Task: estimate the ML-r2SCAN+rVV10 result for HgAg2GeTe4 [I-4].
Answer: effective mass of holes in the c direction 0.34 m₀

Q: What does ML-r2SCAN meta-GGA give for LiBeSi3AgTeS4 [C2/m]?
A: The effective mass of holes in the c direction is 1.42 m₀.

Q: What does ML-r2SCAN meta-GGA give for ScAgS2 [P-4m2]?
A: The effective mass of holes in the c direction is 1.69 m₀.

Q: What does ML-r2SCAN+rVV10 give for MnCs2Se2 [Ibam]?
A: The effective mass of holes in the c direction is 3.1 m₀.

Task: estimate the ML-r2SCAN meta-GGA result for BaSrGdNbO6 [P-1].
Answer: effective mass of holes in the c direction 3.9 m₀

Q: What does ML-r2SCAN meta-GGA give for RbLaS2O8 [P4/nmm]?
A: The effective mass of holes in the c direction is 11.5 m₀.

Task: estimate the ML-r2SCAN+rVV10 result for CdRbI3 [Pnma].
Answer: effective mass of holes in the c direction 4.8 m₀

Q: What does ML-r2SCAN+U give for NaCoMnO4 [Imma]?
A: The effective mass of holes in the c direction is 4.1 m₀.

Q: What does ML-r2SCAN meta-GGA give for Ca3TiO5 [P63/mmc]?
A: The effective mass of holes in the c direction is 1.56 m₀.

Task: estimate the ML-r2SCAN meta-GGA result for LiScHfS4 [Imma].
Answer: effective mass of holes in the c direction 1.07 m₀

Q: What does ML-r2SCAN meta-GGA give for MnYOSe [P4/nmm]?
A: The effective mass of holes in the c direction is 6.7 m₀.

Task: estimate the ML-r2SCAN meta-GGA result for ZnBaGeF6 [P3].
Answer: effective mass of holes in the c direction 4.9 m₀

Task: estimate the ML-r2SCAN+rVV10 result for Cs4PBr3 [Cmmm].
Answer: effective mass of holes in the c direction 5.1 m₀

Task: estimate the ML-r2SCAN+rVV10 result for Sr2ThTe4 [Pbam].
Answer: effective mass of holes in the c direction 0.80 m₀

Q: What does ML-r2SCAN+rVV10 give for ScSe2H [Pc]?
A: The effective mass of holes in the c direction is 0.96 m₀.

Q: What does ML-r2SCAN meta-GGA give for NaHSeO3 [P212121]?
A: The effective mass of holes in the c direction is 6.9 m₀.

Task: estimate the ML-r2SCAN meta-GGA result for Pa4SmNd3O16 [P-4m2].
Answer: effective mass of holes in the c direction 3.1 m₀

Q: What does ML-r2SCAN+U give for FeMnCuF6 [P42nm]?
A: The effective mass of holes in the c direction is 13.4 m₀.

Q: What does ML-r2SCAN meta-GGA give for ordered In0.5Ga2.5N2 [Cm]?
A: The effective mass of holes in the c direction is 1.27 m₀.

Q: What does ML-r2SCAN+rVV10 give for Al2Sc4Sr4Se13 [Pccm]?
A: The effective mass of holes in the c direction is 1.96 m₀.

Task: estimate the ML-r2SCAN+rVV10 result for CsNaIn2Br8 [P2/m].
Answer: effective mass of holes in the c direction 7.6 m₀

Task: estimate the ML-r2SCAN+U result for VMnBaPO8 [P31].
Answer: effective mass of holes in the c direction 10.4 m₀

Q: What does ML-r2SCAN+rVV10 give for ZrSnSeS3 [Pmn21]?
A: The effective mass of holes in the c direction is 0.99 m₀.

Q: What does ML-r2SCAN meta-GGA give for K6U2Sn3Pb6O21 [Cmcm]?
A: The effective mass of holes in the c direction is 1.48 m₀.